Surrogate-model predictions

surrogate r2SCAN+rVV10 run on cubic Ta3Al2C(100)/β-CdUO4(010) stack (remark: this method failed a lab check: work of separation) finished: ideal work of separation = 2.71 J m-2